# Predictions of a model fitted to DFT for real and hypothetical materials

Crystal; Symmetry; Case; Theory; Result
La2ZrTi3Sb6I24; Pc; at 300 K; ML-r2SCAN+rVV10; isotopically pure lattice thermal conductivity 0.37 W/(m K)
NiCl2; R-3m; at 300 K; ML-r2SCAN+U+rVV10; isotopically pure lattice thermal conductivity 11.7 W/(m K)
Cs2CaF4; I4/mmm; at 300 K; ML-r²SCAN; isotopically pure lattice thermal conductivity 1.50 W/(m K)
AgFe₂InTe₄ (silver iron indium telluride); I4̄2m, No. 121; at a temperature of 300 K; ML-r2SCAN+rVV10; isotopically pure lattice thermal conductivity 2.84 W/(m K)
Mg2InAsN4; Pmn21; at 300 K; ML-r²SCAN; isotopically pure lattice thermal conductivity 40 W/(m K)
ZrGa₃S₂O₈F₉; P1̄, No. 2; at a temperature of 300 K; ML-r²SCAN; isotopically pure lattice thermal conductivity 1.93 W/(m K)
CsRbSn₂Se₅ (cesium rubidium tin selenide); P2₁/m, No. 11; at a temperature of 300 K; ML-r2SCAN+rVV10; isotopically pure lattice thermal conductivity 0.42 W/(m K)
ZrOFH; P2₁/m, No. 11; temperature: 300; ML-r2SCAN+rVV10; mean lattice thermal conductivity with one isotope of each element at 300 K by the Boltzmann equation in r2SCAN 12.2 W/(m K)
Mg₆CdO₇ (magnesium cadmium oxide); C2/c, No. 15; at a temperature of 300 K; ML-r²SCAN; isotopically pure lattice thermal conductivity 11.4 W/(m K)
GaPO4; Cmcm; at 300 K; ML-r²SCAN; isotopically pure lattice thermal conductivity 11.2 W/(m K)
PbZnBP₂O₉; P1̄, No. 2; at a temperature of 300 K; ML-r²SCAN; isotopically pure lattice thermal conductivity 1.43 W/(m K)
Cu₂GaAlO₄ (copper gallium aluminum oxide); P3̄m1, No. 164; -; ML-r²SCAN; mean lattice thermal conductivity with one isotope of each element at 300 K by the Boltzmann equation in r2SCAN 38 W/(m K)
CaPb₃₁Se₃₂ (calcium lead selenide); Pm3̄m, No. 221; temperature: 300; ML-r2SCAN+rVV10; mean lattice thermal conductivity with one isotope of each element at 300 K by the Boltzmann equation in r2SCAN 1.17 W/(m K)
HgZnSi₂As₃P; P1, No. 1; -; ML-r²SCAN; mean lattice thermal conductivity with one isotope of each element at 300 K by the Boltzmann equation in r2SCAN 5.1 W/(m K)
SrVSbO₆; P3̄1c, No. 163; at a temperature of 300 K; ML-r²SCAN; isotopically pure lattice thermal conductivity 4.0 W/(m K)
AlIn3Ga4Si8Se8; P-3m1; temperature: 300; ML-r2SCAN+D4; mean lattice thermal conductivity with one isotope of each element at 300 K by the Boltzmann equation in r2SCAN 14.2 W/(m K)
BaCa₂Mg₈SO₁₄; P1, No. 1; at a temperature of 300 K; ML-r²SCAN; isotopically pure lattice thermal conductivity 3.22 W/(m K)
Sr3SiSnSe2I2O10; C2; at 300 K; ML-r²SCAN; isotopically pure lattice thermal conductivity 0.96 W/(m K)
Ba₂HfPtO₆ (barium hafnium platinum oxide); C2/m, No. 12; -; ML-r²SCAN; mean lattice thermal conductivity with one isotope of each element at 300 K by the Boltzmann equation in r2SCAN 4.7 W/(m K)
ZnMnAl₄Te₈ (zinc manganese aluminum telluride); F4̄3m, No. 216; at a temperature of 300 K; ML-r2SCAN+rVV10; isotopically pure lattice thermal conductivity 5.6 W/(m K)
KMgH3; P63/mmc; temperature: 300; ML-r²SCAN; mean lattice thermal conductivity with one isotope of each element at 300 K by the Boltzmann equation in r2SCAN 9.3 W/(m K)
Ca2SnGeS4; P31; at 300 K; ML-r²SCAN; isotopically pure lattice thermal conductivity 1.24 W/(m K)
Na₂BaCrTc₂B₉P₁₅; Cm, No. 8; temperature: 300; ML-r²SCAN; mean lattice thermal conductivity with one isotope of each element at 300 K by the Boltzmann equation in r2SCAN 16.1 W/(m K)
CaLiSb (calcium lithium antimonide); P6₃mc, No. 186; at a temperature of 300 K; ML-r2SCAN+rVV10; isotopically pure lattice thermal conductivity 4.4 W/(m K)